Within ML-r2SCAN+rVV10, La₅GeSe₅ [#12] is found to have a C_abs/V of a small sphere in water (400–700 nm) of 8.30 μm²/μm³.
Within ML-DFT (r2SCAN), WMgGa [#63] is found to have a C_abs/V of a small sphere in water (400–700 nm) of 9.6 μm²/μm³.
Within ML-DFT (r2SCAN), CaRhSi11 [C2/m] is found to have a C_abs/V of a small sphere in water (400–700 nm) of 8.29 μm²/μm³.
Within ML-DFT (r2SCAN), Mg12Sc10Zn5Ag3 [P4/mmm] is found to have a C_abs/V of a small sphere in water (400–700 nm) of 21.5 μm²/μm³.
copper(II) selenide [#194] was studied in ML-DFT (r2SCAN), where its C_abs/V of a small sphere in water (400–700 nm) equals 16.3 μm²/μm³.
AlY [#221] was studied in ML-DFT (r2SCAN), where its C_abs/V of a small sphere in water (400–700 nm) equals 11.8 μm²/μm³.
Within ML-DFT (r2SCAN), BaAu6Zn5 [Cmmm] is found to have a C_abs/V of a small sphere in water (400–700 nm) of 16.4 μm²/μm³.
Sr2PdCu3In4 [P-4m2] was studied in ML-DFT (r2SCAN), where its C_abs/V of a small sphere in water (400–700 nm) equals 32.1 μm²/μm³.
CaNi₂Si₂B [#123] was studied in ML-DFT (r2SCAN), where its C_abs/V of a small sphere in water (400–700 nm) equals 16.7 μm²/μm³.
Within ML-DFT (r2SCAN), Cu₂Ag₇ [#139] is found to have a C_abs/V of a small sphere in water (400–700 nm) of 40.0 μm²/μm³.
Within ML-DFT (r2SCAN), Mg2Pt2Sn [C2/c] is found to have a C_abs/V of a small sphere in water (400–700 nm) of 18.4 μm²/μm³.
Within ML-DFT (r2SCAN), Y₃Cu₂Al₉ [#71] is found to have a C_abs/V of a small sphere in water (400–700 nm) of 11.1 μm²/μm³.
Within ML-DFT (r2SCAN), Hf3Mg9Si6Rh7 [P-1] is found to have a C_abs/V of a small sphere in water (400–700 nm) of 15.8 μm²/μm³.
Within ML-DFT (r2SCAN), Rh₂HfSb [#194] is found to have a C_abs/V of a small sphere in water (400–700 nm) of 10.9 μm²/μm³.
Within ML-DFT (r2SCAN), CaMgIn3 [Cmcm] is found to have a C_abs/V of a small sphere in water (400–700 nm) of 11.4 μm²/μm³.
Y₄AuSn₈ [#25] was studied in ML-DFT (r2SCAN), where its C_abs/V of a small sphere in water (400–700 nm) equals 14.0 μm²/μm³.
Within ML-DFT (r2SCAN), YNiSn₂ [#71] is found to have a C_abs/V of a small sphere in water (400–700 nm) of 14.0 μm²/μm³.
Y₅Zr₂Sc₅Ru₁₂ [#225] was studied in ML-DFT (r2SCAN), where its C_abs/V of a small sphere in water (400–700 nm) equals 14.9 μm²/μm³.
Sr₅Ge₃C [#193] was studied in ML-DFT (r2SCAN), where its C_abs/V of a small sphere in water (400–700 nm) equals 16.2 μm²/μm³.
Within ML-r2SCAN+rVV10, YZn₃Te₄ [#166] is found to have a C_abs/V of a small sphere in water (400–700 nm) of 4.99 μm²/μm³.
Within ML-DFT (r2SCAN), RhPtZnIn [#216] is found to have a C_abs/V of a small sphere in water (400–700 nm) of 20.8 μm²/μm³.
Zn3NiAl3Ge2 [P-62m] was studied in ML-DFT (r2SCAN), where its C_abs/V of a small sphere in water (400–700 nm) equals 7.33 μm²/μm³.
Ta₄TiSn₄W₂ [#160] was studied in ML-DFT (r2SCAN), where its C_abs/V of a small sphere in water (400–700 nm) equals 10.6 μm²/μm³.
Within ML-DFT (r2SCAN), Ca₆HfBe₂Zn₅Rh [#65] is found to have a C_abs/V of a small sphere in water (400–700 nm) of 27.9 μm²/μm³.
Fe₄Sn₃Al [#146] was studied in ML-DFT (r2SCAN), where its C_abs/V of a small sphere in water (400–700 nm) equals 13.5 μm²/μm³.
Within ML-DFT (r2SCAN), La₂TiSi [#38] is found to have a C_abs/V of a small sphere in water (400–700 nm) of 16.2 μm²/μm³.
Within ML-DFT (r2SCAN), Mg4Sb3As [Pm] is found to have a C_abs/V of a small sphere in water (400–700 nm) of 10.7 μm²/μm³.
Within ML-DFT (r2SCAN), RhCu₂Zn₅ [#139] is found to have a C_abs/V of a small sphere in water (400–700 nm) of 21.0 μm²/μm³.
Within ML-DFT (r2SCAN), Y₁₈Ta₂InSe₈S₅ [#38] is found to have a C_abs/V of a small sphere in water (400–700 nm) of 26.7 μm²/μm³.
SrLaIr₂Al₄ [#38] was studied in ML-DFT (r2SCAN), where its C_abs/V of a small sphere in water (400–700 nm) equals 21.3 μm²/μm³.
Within ML-DFT (r2SCAN), Au₂P [#12] is found to have a C_abs/V of a small sphere in water (400–700 nm) of 15.2 μm²/μm³.
In₄SbP₁₀ [#160] was studied in ML-DFT (r2SCAN), where its C_abs/V of a small sphere in water (400–700 nm) equals 6.18 μm²/μm³.